Estimates, from a fitted model

Lab notebook, p. 12: Co1.28Cr0.72FeGe, ML-estimated hardness H = 6.0 GPa